1. Pt(111) grown on Co2B(101): ML-r²SCAN+rVV10 (remark: this method failed a lab check) work of separation 4.53 J/m²
2. Mg5Be3Cd3Si5H3N13 [P-1]: ML-DD-r²SCANH with spin-orbit coupling predicted band gap 4.50 eV
3. La4Hf3Si3O18 [Pm]: ML-r²SCAN+rVV10 predicted band gap 4.94 eV
4. NdTe(100) grown on YAlO3(100): ML-r²SCAN+rVV10 (remark: this method failed a lab check) work of separation 0.88 J/m²
5. AuTaO4 [Pbcm]: ML-r²SCANh electronic permittivity 5.51
6. NbCa2Ge(120) surface [P42/n]: ML-DFT (r2SCAN) work function 2.84 eV
7. a-(HfO2)0.582(La2O3)0.241(Sc2O3)0.177: ML-DFT (r2SCAN) (remark: a learned potential made the glass) static dielectric constant 21.8
8. Zr15NbO32 [P1]: ML-DFT (r2SCAN) hole mass 23.8 m_e
9. Cd2Ga3Cr [R-3m]: ML-DFT (r2SCAN) shear modulus 29.9 GPa
10. V2W [P42/mnm], (211) surface: ML-DFT (r2SCAN) work function 4.18 eV
11. PoO2 [Fm-3m], oxygen-site fluorine (FO): ML-r²SCAN with HSE06 band edges (remark: further charges may be stable) transition level above valence band (+1/0) 2.55 eV
12. SiTeS [P21/c], at 300 K: ML-r²SCAN+rVV10 isotopically pure lattice thermal conductivity 1.94 W/(m K)
13. SrCaMgAsP [Cmc21], calculated at 300 K: ML-r²SCAN+rVV10 isotopically pure lattice thermal conductivity 3.23 W/(m K)
14. Ca12V2Zn2P11(001) surface [P1]: ML-DFT (r2SCAN) surface energy 0.70 J/m²
15. film of amorphous Hf0.8Ta0.2O2.1 on GaN: ML-r²SCAN with hybrid band edges (remark: a learned potential made the glass; this method failed a lab check) electron barrier 1.71 eV
16. AgCSO3F3 in bilayer form: ML-r²SCAN+rVV10 (remark: this method failed a lab check) work of separation 0.147 J/m²
17. GeO2(101) (rutile type)–Pt(111) interface: ML-r²SCAN+rVV10 with HSE06 band edges electron barrier 1.07 eV
18. monolayer MoSe2 on PtTe2: ML-r²SCAN+rVV10 unrelaxed work of separation 0.28 J/m²
19. Li6Ir2Zn(0001) surface [P-3m1]: ML-DFT (r2SCAN) work function 2.72 eV
20. ZnZrNb2O8 [P2]: ML-DFT (r2SCAN) bulk modulus 169 GPa
21. Mn2TaS6 [R-3m]: ML-r²SCAN+rVV10 shear modulus 22.3 GPa
22. C16H17NO6 [P-1]: ML-hybrid DFT (HSE06) electronic permittivity 2.82
23. La4RhTe3 [P-31m]: ML-r²SCAN+rVV10 plasma frequency 1.99 eV
24. Cu2IrO4 [P-1], (100) surface: ML-DFT (r2SCAN) work function 5.51 eV
25. TaN-ended TaN(0001) (ε-TaN type)–Ce(111) interface: ML-r²SCAN+rVV10 (remark: this method failed a lab check) work of separation 3.98 J/m²
26. RbCu2VSeS3(110) surface [Ama2]: ML-RPBE adsorption energy of H by RPBE 0.43 eV
27. Ti5Cu [Cmmm]: ML-DFT (r2SCAN) plasma frequency 2.25 eV
28. PdSn/Cd2SeTe(001): ML-r²SCAN with HSE06 band edges (remark: this method failed a lab check) electron barrier 0.08 eV
29. Ac2Sn2GeC [R-3m]: ML-r²SCAN, from the Fermi surface mean plasma frequency 3.28 eV
30. NaSiNS [Pca21]: ML-r²SCANh electronic permittivity 3.69
31. SnIr2Pt [Ama2]: ML-DFT (r2SCAN) plasma frequency 3.38 eV
32. BaSnF6 [R-3], fluorine-site oxygen (OF): ML-r²SCAN with HSE06 band edges (remark: further charges may be stable) transition level above valence band (+1/0) 1.92 eV